Estimates, from a fitted model

Columns: ML-estimated work function [eV]; ML-estimated fusion temperature [kelvin]; ML-estimated mean atomic volume [Å³ per atom]; ML-estimated highest phonon frequency [THz]
Cs$_{2}$I$_{6}$Pt$_{0.08}$Ru$_{0.92}$, 4.91 723 41 6.05
LiCrSn$_{3}$S$_{8}$, 5.07 1155 21 11.9
Pt0.18Sr0.82B6, 3.23 2706 10.2 38.1
EuAl$_{2}$S$_{4}$, 4.53 1583 23 14.6
Na3O4, 4.37 778 13.0 26.4